Task: estimate the ML-r2SCAN result for ordered Mg1.5Cd1.5SnRh8 (Cmmm, #65).
Answer: compression modulus 179 GPa

Q: What does ML-r2SCAN+rVV10 give for the (013) surface plane of Cl6MgZn2 (I2_12_12_1, #24)?
A: The surface formation energy is 0.31 J/m2.

Task: estimate the ML-r2SCAN result for ZrCuV4 (C2/m).
Answer: formation enthalpy 0.04 eV/atom

Q: What does ML-PBEsol give for Al3Co3Si2 (R3m, #160)?
A: The resistivity ρ at 300 K is 16.3 uOhm cm.

Q: What does ML-r2SCAN give for amorphous Co-Fe-Ta alloy (41 at.% Fe and 9 at.% Ta, balance Co) (remark: a learned potential made the glass; the modulus is about 15% above a fully relaxed glass's)?
A: The Young's modulus of elasticity is 162 GPa.

Task: estimate the ML model of the study of adsorption in HSE06 (starting from r2SCAN's structures) result for the (010) surface of Lu2O2(O2) (Fmmm).
Answer: hydrogen adsorption energy calculated with the HSE06 hybrid functional 0.01 eV

Task: estimate the ML-r2SCAN result for the (001) surface plane of Mn2Si2U (I4/mmm, #139).
Answer: E_vac − E_F 2.99 eV

Task: estimate the ML-r2SCAN result for a dilute Pd solute in Mo (Im-3m).
Answer: E_sol relative to the pure solute element 0.95 eV